Surrogate-model predictions

BaMoO4(101)/hexagonal MoS2(0001)
functional: ML-estimated r2SCAN+rVV10
work of separation: 0.32 J/m²